Calculated results with some random noise added

{"compound": "Si (silicon)", "system": "Au(Si)–Ge(Si) pair", "method": "approximate HSE", "pairing energy (p-type limit, E_F = E_v, positive = bound) [eV]": 0.57}
{"compound": "wurtzite GaN", "space_group": "P63mc", "system": "As on N's site next to Mn on Ga's site", "method": "approximate HSE", "pairing energy (As(N)^{0} + Mn(Ga)^{0} → (As(N)–Mn(Ga))^{0}, positive = bound) [eV]": 1.17}